Estimated by a model fitted to DFT

We ran ML-predicted r2SCAN on interstitial Mn [+2] in AlN (space group P63mc) (wurtzite) and found that its energy barrier for diffusion (excluding formation) is 2.07 eV.
We ran ML-predicted HSE06 on Ni occupying one C site in the first coordination shell of O substituting for C in 4H-SiC and found that its binding energy (positive if they attract) (Fermi level at the conduction band's bottom) is 1.39 eV.
When an O interstitial beside a Mn interstitial in diamond is calculated with ML-predicted HSE06, the binding energy associated with Mn_i(0) + O_i(0) → Mn_i–O_i(0) is 3.35 eV.
When interstitial vanadium diffusion in tetragonal SnO (space group P4/nmm, tetragonal) (net charge 0) is calculated with surrogate r2SCAN, the migration barrier is 0.87 eV.
When the nearest-neighbour configuration of an extra Fe atom between lattice sites and the Be_Ga substitutional defect in zinc-blende GaAs is calculated with ML-predicted HSE06 (remark: shallow levels aren't counted), the transition level for 0/-1 relative to the VBM is 1.15 eV.
When yttrium replacing a zirconium atom beside a Mn_Zr substitution in monoclinic ZrO2 is calculated with estimated HSE06 (remark: shallow levels aren't counted), the (+1/0) level measured from the valence band maximum is 0.76 eV.
We ran estimated HSE06 on Se substituting for P next to Fe on the Ga sublattice in 3C-GaP and found that its binding energy (positive if they attract) (between neutral defects) is 2.11 eV.
We ran ML-HSE06 on an Al_Y substitution next to a Li_i interstitial in bixbyite Y2O3 and found that its binding energy when E_F lies at the conduction band's bottom is 0.55 eV.